Estimates for ideal, clean interfaces

surrogate r2SCAN+rVV10 gives Pm-3n V3Ge(110) grown on Cmcm Pd3Te2(010) a work of separation of 3.95 J/m^2.

surrogate r2SCAN+rVV10 gives Pnnm CrB4(001) grown on Im-3m Li(111) a work of separation of 2.5 J/m^2.

surrogate r2SCAN+rVV10 predicts that Fm-3m Rh(100) grown on P2_13 PdGa(100) has a work of separation of 3.7 J/m^2.

surrogate r2SCAN+rVV10 predicts that P4_2/mnm TiO2(100) grown on P2_13 RuSi(100) has a work of separation of 0.87 J/m^2.

surrogate r2SCAN+rVV10 predicts that Mg-terminated aluminium diboride-type MgB2(0001) with a Cu3Au(111) overlayer (remark: this method has passed no lab check, and failed one on pairs that react) has a work of separation of 2.75 J/m^2.

surrogate r2SCAN+rVV10 predicts that P6_3/mmc InSe(0001) grown on P-42_1m BaS3(100) has a work of separation of 0.32 J/m^2.

surrogate r2SCAN+rVV10 gives Cmce CoGe2(201) grown on Pnma LaGaO3(100) (remark: this method failed a lab check: work of separation) a work of separation of 0.93 J/m^2.

surrogate r2SCAN+rVV10 predicts that I4_1/amd Sn(110) grown on R-3m PdCoO2(01-12) has a work of separation of 1.54 J/m^2.